Estimated by a model fitted to DFT

With estimated HSE06, we obtain for substitutional lanthanum on the hafnium site adjacent to a sodium interstitial in monoclinic HfO2 a binding energy of the complex (energy cost of separating the pair) for La_Hf⁺ + Na_i⁺ -> (La_Hf–Na_i)²⁺ of 0.07 eV.
Calculations on substitutional bismuth on the silicon site adjacent to a nitrogen interstitial in 4H-SiC with ML-HSE06 (remark: shallow levels aren't counted) yield a (2+/+) double donor level above the valence band of 0.47 eV.
With ML-estimated HSE06, we obtain for substitutional boron on the gallium site adjacent to substitutional lutetium on the gallium site in GaN a binding energy of the complex (energy cost of separating the pair) for B_Ga⁺ + Lu_Ga⁰ -> (B_Ga–Lu_Ga)⁺ of 0.56 eV.
With ML-predicted HSE06, we obtain for substitutional tin on the aluminum site adjacent to substitutional titanium on the aluminum site in alpha-Al2O3 (R-3c) (remark: shallow levels aren't counted) a (2+/+) double donor level above the valence band of 3.58 eV.
With ML-estimated HSE06, we obtain for substitutional magnesium on the silicon site adjacent to a copper interstitial in quartz (SiO2) (P3221) (remark: shallow levels aren't counted) a (2+/+) double donor level above the valence band of 0.37 eV.
With surrogate HSE06, we obtain for iron at a substitutional site adjacent to a vanadium interstitial in Si (remark: shallow levels aren't counted) a (2+/+) double donor level above the valence band of 0.29 eV.
Calculations on substitutional aluminum on the hafnium site adjacent to substitutional lutetium on the zirconium site in ordered Hf0.5Zr0.5O2 (Pc) (an ordered alloy) with estimated HSE06 yield a binding energy of the complex (energy cost of separating the pair) for E_F = E_v + E_g/2 of -0.04 eV.
With ML-estimated r2SCAN, we obtain for Sn_i migration in tetragonal ZrO2 (P42/nmc) (charge state 0) a migration barrier of 1.34 eV.